Task: estimate the ML-r2SCAN+U result for SrFeZr2O6 (C2/c, #15) (remark: without LO-TO splitting).
Answer: highest optical phonon frequency at Γ 731 cm-1